Estimates for ideal, clean interfaces

Q: What does ML-predicted r²SCAN+rVV10 give for hexagonal Ti2GaC(0001) grown on tetragonal Ni2B(110)?
A: The work of separation W_sep is 4.9 J/m2.

Task: estimate the ML-predicted r²SCAN+rVV10 result for monoclinic Ba2ZnO3(010) grown on tetragonal GeO2(110).
Answer: work of separation W_sep 0.8 J/m2

Task: estimate the ML-predicted r²SCAN+rVV10 result for orthorhombic Pd7Se4(010) grown on rhombohedral RbSmO2(10-14) (remark: this method failed a lab check: work of separation).
Answer: work of separation W_sep 1.01 J/m2

Q: What does ML-predicted r²SCAN+rVV10 give for Pm-3m FeCo(110) on Pnma LaGaO3(001) (remark: this method failed a lab check: work of separation)?
A: The work of separation W_sep is 1.59 J/m2.

Task: estimate the ML-predicted r²SCAN+rVV10 result for Au(111) on top of rutile-structured GeO2(101) (remark: this method failed a lab check: a work of adhesion's change between two substrates).
Answer: work of separation W_sep 0.75 J/m2

Q: What does ML-predicted r²SCAN+rVV10 give for Fm-3m Cu(111) on P4/nmm ZrSiSe(001)?
A: The work of separation W_sep is 1.04 J/m2.

Task: estimate the ML-predicted r²SCAN+rVV10 result for P63/mmc Zr(0001) on I-42m Cu2HgGeS4(103) (remark: this method failed a lab check: work of separation).
Answer: work of separation W_sep 3.55 J/m2

Task: estimate the ML-predicted r²SCAN+rVV10 result for perovskite LaRhO3(100) grown on perovskite YScO3(100).
Answer: work of separation W_sep 3.35 J/m2

Task: estimate the ML-predicted r²SCAN+rVV10 result for CrB-type NiB(110) grown on tetragonal Ga2AsP(001) [zincblende (100)] (remark: this method failed a lab check: work of separation).
Answer: work of separation W_sep 2 J/m2

Q: What does ML-predicted r²SCAN+rVV10 give for tetragonal CuAlSe2(110) grown on trigonal MgI2(01-11)?
A: The work of separation W_sep is 0.2 J/m2.

Task: estimate the ML-predicted r²SCAN+rVV10 result for Pm-3m Ni3Si(100) on P-3m1 Ni2In3(01-11).
Answer: work of separation W_sep 3.14 J/m2

Q: What does ML-predicted r²SCAN+rVV10 give for TaN(11-20) [P-62m] grown on orthorhombic PtGeSe(010) (remark: this method failed a lab check: work of separation)?
A: The work of separation W_sep is 0.56 J/m2.

Task: estimate the ML-predicted r²SCAN+rVV10 result for bcc W(111) grown on CrB-type NiB(010).
Answer: work of separation W_sep 4.09 J/m2

Task: estimate the ML-predicted r²SCAN+rVV10 result for Cu3Au(111) on top of Sr-terminated SrZrO3(010) (remark: this method failed a lab check: a work of adhesion's change between two substrates).
Answer: work of separation W_sep 0.95 J/m2

Task: estimate the ML-predicted r²SCAN+rVV10 result for hexagonal NdGa2(0001) grown on bcc W(110).
Answer: work of separation W_sep 3.64 J/m2

Task: estimate the ML-predicted r²SCAN+rVV10 result for cubic NiAl(110) grown on cubic AuZn(111).
Answer: work of separation W_sep 2.58 J/m2